Surrogate-model predictions

[surrogate DFT-HSE06] monoclinic HfO2 (P21/c), B on Hf's site next to interstitial H: binding energy (positive if they attract) (between neutral defects) = 5.82 eV
[estimated DFT-HSE06] wurtzite GaN (P63mc), Ca on Ga's site next to Hf on Ga's site: binding energy (positive if they attract) (Ca_Ga(-1) + Hf_Ga(+1) → Ca_Ga–Hf_Ga(0)) = 0.57 eV
[ML-DFT-HSE06] wurtzite aluminium nitride, strontium-hydrogen pair (Sr_Al–H_i): binding energy (positive if they attract) (between neutral defects) = 4.57 eV
[ML-DFT-HSE06] c-elemental silicon, sulfur-copper pair (S_Si–Cu_i): binding energy (positive if they attract) (S_Si(0) + Cu_i(0) → S_Si–Cu_i(0)) = 1.14 eV
[ML-estimated DFT-HSE06] 3C-SiC (F-43m), Al on Si's site next to Ge on C's site: binding energy (positive if they attract) (Al_Si(-1) + Ge_C(+1) → Al_Si–Ge_C(0)) = 0.8 eV
[ML-estimated DFT-HSE06] beta-gallia, hydrogen-nickel pair (H_i–Ni_i): binding energy (positive if they attract) (between neutral defects) = 0.26 eV